1. cesium cobalt oxide CsCoO2 (#14): ML-r2SCAN+U vibrational Helmholtz energy A_vib at 298 K -1 meV atom⁻¹